crystal & space group & case & method & remark & result \\
\hline
SrMgNiCl6 & P-31c & - & ML-r²SCAN+U and HSE06 & - & static dielectric constant 6.3 \\
Hf & P63/mmc & dilute-limit Se incorporation & ML-r2SCAN & - & heat of solution from its element -0.3 eV \\
La4Y2Ni4PtRh6 & Cm & - & ML-r2SCAN & - & plasma frequency 2.4 eV \\
CuAlS2(101) (I-42d) on top of WSe2(0001) (P63/mmc), fit 2 & - & - & ML-r²SCAN+rVV10 with HSE06 band edges & - & valence offset (film less substrate) -0.9 eV \\
amorphous Hf63Al19Ti18 oxide & - & - & ML-r²SCAN+rVV10 & a learned potential made the glass & formation energy -3.6 eV/atom \\
Ti3C2Cl2/ML GaSe & - & - & ML-r²SCAN+rVV10 & - & unrelaxed work of separation 0.2 J/m² \\
tin telluride (Sn3Te4) & R-3m & (10-14) surface & ML-r²SCAN+rVV10 & - & work function 4.7 eV \\
Ag2F(10-10) (P-3m1)/Bi4Ge3O12(110) (I-43d) stack & - & - & ML-r²SCAN+rVV10 & this method failed a lab check & work of separation 1.0 J/m² \\
barium indium phosphide (Ba3InP3) & Cmce & - & ML-r²SCAN+rVV10 & - & predicted band gap 1.0 eV \\
β-(AlxGa1−x)2O3 (x = 0.375)/β-AlxIn1−xGaO3 (x = 0.75) on a (010) β-Al0.25Ga1.75O3 substrate & - & - & an ML model of a dielectric-dependent hybrid + spin-orbit coupling & this method failed a lab check & electron barrier from the first layer into the second -0.3 eV \\
Rh & Fm-3m & dilute Co solute & ML-r2SCAN & - & heat of solution from its element 0.2 eV \\
CsPbF3(110) (Pm-3m)/K2Se(110) (Fm-3m) stack & - & - & ML-r²SCAN+rVV10 & this method failed a lab check & work of separation 0.6 J/m² \\
ZnMg6Hf3Sb2O18 & C2/c & - & ML-r2SCAN & - & predicted band gap 3.9 eV \\
amorphous Al0.57Ge0.43O1.715 & - & - & ML-r2SCAN & a learned potential made the glass & predicted gap with tail states 3.7 eV \\
Cd3Ga2O6 & R-3c & O_i, in the growth environment that most promotes this defect & ML-r²SCAN with HSE06 band edges & further charges may be stable & formation energy with Fermi level in mid gap 2.5 eV \\
yttrium aluminum antimonide (Y3AlSb4) & P3m1 & - & ML-r²SCAN+rVV10 & - & predicted band gap 0.0 eV \\